# Machine-learning estimates for real and hypothetical materials (not first-principles results)

ML-r2SCAN+rVV10 with HSE06 band edges predicts that fluorine substituting for tellurium in ordered CuIn0.5Al0.5Te2 (I-4, No. 82) (growth conditions most conducive to defect formation) (remark: further charges may be stable) has a formation energy with Fermi level in mid gap of 2.40 eV.

ML-r2SCAN with HSE06 band edges gives a bismuth interstitial defect in zinc orthosilicate phase II (growth conditions most conducive to defect formation) (remark: further charges may be stable) a formation energy with Fermi level in mid gap of 3.84 eV.

ML-r2SCAN+rVV10 with HSE06 band edges predicts that In on Sr's site in Sr3In2P4 (C2/c) (in the growth that favours it most) (remark: further charges may be stable) has a formation energy with Fermi level in mid gap of 1.29 eV.

ML-r2SCAN+rVV10 with HSE06 band edges predicts that selenium on the tellurium site in Mn2CdSiTe2Se2 (Fmm2, No. 42) (growth conditions most conducive to defect formation) (remark: further charges may be stable) has a formation energy with Fermi level in mid gap of -0.05 eV.